crystal  symmetry  case  functional  remark  result
Re2RuN  P-6m2  neutral Ru vacancy, Ru-rich  ML-DFT-r2SCAN  -  defect formation energy 2.44 eV
C7H4S3  Imm2  temperature: 300  ML-DFT-r2SCAN  -  direction-averaged phonon thermal conductivity of the isotopically pure crystal at 300 K from the Boltzmann transport equation with r2SCAN 2.86 W/mK
CuAl(11-2)/LaCuOSe(101) Schottky contact  -  -  ML-r2SCAN+rVV10 with HSE06 band edges  this method failed a lab check  φBn 1.40 eV
bismuth tantalate  Pnc2  (1 0 0) surface plane, from the bulk band edges  ML-DFT-HSE06  -  ionisation energy 6.41 eV